props['Sr2.99Ca0.01GaSb3']['ML-estimated lattice component of the thermal conductivity'] = '1.3 W/m·K'
Caption: LiGaTe2O6 (space group C2/c) unit cell. ML-estimated coefficient of thermal expansion: 17 10⁻⁶/K.